Surrogate-model predictions

At the surrogate r2SCAN+rVV10 level, Fm-3m DyH2 (111)/R-3m As (0001) shows an ideal work of separation of 1.33 J m⁻². According to surrogate r2SCAN+rVV10, R-3m Ti5Al2C3(0001) on Fm-3m Pt(111) has an ideal work of separation of 6 J m⁻². According to surrogate r2SCAN+rVV10, I4/mcm Mo2B (211)/Im-3m Ta (110) has an ideal work of separation of 5.71 J m⁻². According to surrogate r2SCAN+rVV10, P-6m2 WN (10-10)/P42/mnm ZnF2 (110) (remark: this method failed a lab check: work of separation) has an ideal work of separation of 0.9 J m⁻². According to surrogate r2SCAN+rVV10, R-3m Sb (01-15)/Fm-3m PbSe (110) (remark: this method failed a lab check: work of separation) has an ideal work of separation of 0.39 J m⁻². At the surrogate r2SCAN+rVV10 level, I41/amd HfSiO4 (100)/Ibam SiSe2 (100) shows an ideal work of separation of 0.19 J m⁻². At the surrogate r2SCAN+rVV10 level, P4/mmm NbRu (101)/P-3m1 Ho2O2Se (0001) (remark: this method failed a lab check: work of separation) shows an ideal work of separation of 2.16 J m⁻². According to surrogate r2SCAN+rVV10, C2/m Ga2O3 (100)/P4/nmm PbBrF (001) has an ideal work of separation of 0.32 J m⁻².